## RhGa/β-Ga2O3(010) stack
ML-r²SCAN with HSE06 band edges results
remark: this method failed a lab check
ΦBn: 0.7 eV

## orthorhombic BaZnF4(010) deposited on cubic Rb2Te(111)
ML-r²SCAN+rVV10 with HSE06 band edges results
valence band discontinuity ΔEv (positive if higher in BaZnF4): -4.8 eV